Output of a DFT surrogate for materials that may not exist (not simulated directly).

We ran ML-DFT (r2SCAN) on a-Al₂O₃ with a CdMo overlayer, interfacial oxygen 2 nm⁻² (remark: a learned potential made the glass) and found that its unrelaxed work of separation is 1.5 J/m².
We ran ML-r2SCAN+rVV10 on monolayer WSi₂N₄/VN(100) and found that its unrelaxed work of separation W_sep is 0.4 J/m².
We ran ML-DFT (r2SCAN) on amorphous As21Ge10Ga15Te54 (remark: a learned potential made the glass) and found that its static relative permittivity is 20.
We ran ML-DFT (r2SCAN) on PdGe15C16 (Cm) and found that its formation enthalpy is 0.2 eV per atom.
We ran ML-r2SCAN, quasi-harmonic to first order on PrScSb (I4/mmm) and found that its r2SCAN-calculated average linear thermal expansivity at T = 300 K is 11 10⁻⁶/K.
We ran ML-DFT (r2SCAN) on MgMnPd₄SnGe (P4/mmm) and found that its bulk modulus B_0 is 133 GPa.
When a cubic HfRu(100)/orthorhombic Ta₃S₂(010) stack is calculated with ML-r2SCAN+rVV10 (remark: this method failed a lab check), the work of separation is 2.3 J/m².
We ran ML-DFT-PBEsol on a (112) slab of Zr₂Ir₃ (P4/nmm) and found that its surface energy per unit area is 2.3 J/m².
We ran ML-DFT (r2SCAN) on the (11-20) surface of Fe2Co3Al (P63/mmc) and found that its surface energy per unit area is 2.3 J/m².
When NaZnAsO4 (Aem2) is calculated with ML-DFT (r2SCAN) (remark: without LO-TO splitting), the highest optical phonon frequency at Γ is 889 cm-1.
When amorphous Hf56La37Si7 oxide is calculated with ML-r2SCAN with HSE06's shift (remark: a learned potential made the glass; this method failed a lab check), the estimated Tauc gap is 5.5 eV.
When CuAgGa (P4/nmm) is calculated with ML-DFT (r2SCAN), the unscreened plasma frequency is 7.8 eV.
When MnAg₂SbPd₂ (P1) is calculated with ML-DFT (r2SCAN), the unscreened plasma frequency is 4.0 eV.
When Ba2CaO3 (P-3m1) is calculated with ML-hybrid DFT (HSE06), the high-frequency dielectric constant is 3.6.
When amorphous Ge67Y33 oxynitride with 37% N is calculated with ML-DFT (r2SCAN) (remark: a learned potential made the glass), the ΔE_f is -2.0 eV per atom.
We ran ML-r2SCAN with HSE06's shift on amorphous Ni51Hf49 oxide (remark: a learned potential made the glass; this method failed a lab check) and found that its estimated Tauc gap is 4.6 eV.